At the ML-r2SCAN, from the Fermi surface level, Ba2Ca2Au3 in C2/m shows a mean plasma frequency of 2.63 eV.